Surrogate-model predictions

4H-SiC [No. 186], pair made of a vacancy on the C sublattice and the F interstitial by estimated HSE → complex binding energy for (V_C–F_i)^{•} formed from V_C^{••} + F_i′ (positive = bound) 2.82 eV
monoclinic HfO2 [P21/c], C on Hf's site next to interstitial Cu by estimated HSE → complex binding energy for neutral defects (positive = bound) 2.96 eV
alpha-Al2O3 [No. 167], pair made of the Co interstitial and the H interstitial by ML-estimated HSE → complex binding energy for (Co_i–H_i)^{×} formed from Co_i^{•} + H_i′ (positive = bound) 1.32 eV
monoclinic Ga2O3, pair made of substitutional In on the Ga site and substitutional Se on the O site by ML-predicted HSE → complex binding energy for neutral defects (positive = bound) -0.1 eV
wurtzite GaN [P63mc], Cd on Ga's site next to interstitial Mn by ML-HSE → complex binding energy for n-type limit, EF = Ec (positive = bound) 0.35 eV
wurtzite AlN [P63mc], S on N's site next to W on Al's site by surrogate HSE → complex binding energy for (S_N–W_Al)′′ formed from S_N^{×} + W_Al′′ (positive = bound) 1.96 eV
monoclinic Ga1 In1 O4 Zn1 [No. 10], pair made of substitutional W on the In site and substitutional W on the In site, an ordered alloy by surrogate HSE → complex binding energy for neutral defects (positive = bound) -0.06 eV
monoclinic Hf1 O4 Zr1 [No. 7], pair made of substitutional B on the Zr site and substitutional Ga on the O site, an ordered alloy by ML-predicted HSE → complex binding energy for (B_Zr–Ga_O)′′ formed from B_Zr′ + Ga_O′ (positive = bound) 1.82 eV